Within ML-r2SCAN, a (101) slab of Ba7NpNi8Ge24 [I4mm, #107] is found to have a hydrogen adsorption energy calculated with the r²SCAN functional of -0.27 eV.
Within ML-r2SCAN, a (110) slab of NdReRuB6 [Imm2, #44] is found to have a surface formation energy of 2.19 J m-2.
Within ML-r2SCAN with HSE06 band edges, C on P's site in CuAlSi2P4 [I-4] (in the growth that favours it most) (remark: further charges may be stable) is found to have a defect formation energy at mid-gap of 1.62 eV.
MnZrO3 [P1, #1] was studied in ML-r2SCAN, where its static dielectric constant κ equals 20.7.
A neutral vacant Ge site in Sc6Ni2GeIr3 [Immm, #71] (germanium-rich environment) was studied in ML-r2SCAN, where its defect formation energy equals 1.59 eV.
Within ML-r2SCAN, a (001) slab of Ta2Ga2SnW [P4/mmm, #123] is found to have an E_vac − E_F of 4.67 eV.
Within ML-r2SCAN+rVV10, C7H7N3O6 [P-1, #2] is found to have a shear modulus of 8.3 GPa.
Within ML-r2SCAN+rVV10 with HSE06 band edges, R-3m RbLaO2(10-11) on P63/mmc MoSe2(0001) is found to have a valence-band edge of RbLaO2 above that of MoSe2 of -0.04 eV.